Estimates, from a fitted model

Columns: ML-estimated fundamental gap [eV]; ML-estimated volume per atom [Å³]
AlTlS2: 2.7, 24.1
Li2Se4SiZn: 3.1, 22.5
Ge0.36Ba0.64S: 2.6, 28.3
N2.1Mn3Ni0.9O8: 2.8, 11.26
HZnVO4: 2.9, 10.92
In5C3N (P63/mmc): 0.9, 16.20
La0.96Sr0.04AsO4: 5.6, 13.49
Ga0.81Sb1.19Te0.15: 0.61, 28.6
SiTe2O4: 3.2, 15.71
Mg0.8Ni0.2IrF6: 2.1, 12.53
Rb2Zn3Se4: 3.0, 26.9
cubic Rb2SiBr3Cl3 (Fm-3m): 4.0, 30.0
K3Nb2BSe11: 1.6, 27.3
Fe0.4Al0.6Ni2BO5: 2.7, 9.29
triclinic CoB4H18O16 (P-1): 4.1, 8.42
CsAl0.2W1.8O6: 3.4, 15.57